# Learned estimates of DFT results for real and hypothetical materials (not calculations)

According to ML-hybrid DFT (HSE06), CaSnSiO5 [C2/c] has an electronic permittivity of 3.08.

According to ML-r2SCAN+U and HSE06, BiMg2RhO6 [R3] has an electronic permittivity of 6.72.

At the ML-HSE06+D3 level, PtSnS₃ [Pnma] shows an electronic permittivity of 11.7.

At the ML-r2SCAN+U and HSE06 level, FeSn(AlTe₃)₂ [P1̄] shows an electronic permittivity of 10.2.

At the ML-DFT (r2SCAN) level, NdHo6Hf2BiW9O43 [P1] shows an electronic permittivity by r2SCAN of 4.09.

According to ML-DFT (r2SCAN), SrPbSe₂ [Pnma] has an electronic permittivity of 7.76.

At the ML-hybrid DFT (HSE06) level, CaTe₆Se₁₃ [R3̄] shows an electronic permittivity of 13.7.

According to ML-HSE06, on the structure from r2SCAN+rVV10, HfSnPb₃O₇ [Cmc2₁] has an electronic permittivity in HSE06 of 5.14.

At the ML-r2SCANh level, HfTi₃O₈ [P2] shows an electronic permittivity of 5.61.

At the ML-DFT (r2SCAN) level, ZnBe₂O₃ [I4̄m2] shows an electronic permittivity of 3.39.

According to ML-r2SCAN and r2SCAN+rVV10, YTeCl [C2/m] has an electronic permittivity of 5.18.

According to ML-HSE06, on the structure from r2SCAN, Ga₂Sb₂Au₂Se₃S₄ [I4̄2d] has an electronic permittivity in HSE06 of 8.6.

At the ML-DFT (r2SCAN) level, Sr2Zn3As2O2 [I4/mmm] shows an electronic permittivity of 8.01.

At the ML-DFT (r2SCAN) level, InGaAl2O6 [Cm] shows an electronic permittivity by r2SCAN of 3.41.

At the ML-r2SCAN and r2SCAN+rVV10 level, Sn3GeS4 [Pm] shows an electronic permittivity of 12.4.

At the ML-DFT (r2SCAN) level, Rb₄Ba₄In₃F₂₁ [P1̄] shows an electronic permittivity of 2.22.

At the ML-hybrid DFT (HSE06) level, Mn₂HF₃ [P3̄m1] shows an electronic permittivity of 2.60.

At the ML-hybrid DFT (HSE06) level, LiAgPa₂S₆ [Cc] shows an electronic permittivity of 7.62.

According to ML-DFT (r2SCAN), BaCa3Se4 [C2/m] has an electronic permittivity by r2SCAN of 5.03.

According to ML-hybrid DFT (HSE06), Ba2AlInO5 [Imma] has an electronic permittivity of 3.56.

At the ML-hybrid DFT (HSE06) level, Cd4Ta6O19 [I23] shows an electronic permittivity of 4.27.

At the ML-hybrid DFT (HSE06) level, Ca₂FeScO₆ [P2₁/c] shows an electronic permittivity of 5.88.

At the ML-r2SCAN and HSE06 level, NaYb₂F₇ [Cmm2] shows an electronic permittivity of 2.16.

According to ML-r2SCAN+rVV10 and HSE06, C₁₅H₁₆AgN₃O₃S [P1̄] has an electronic permittivity of 3.02.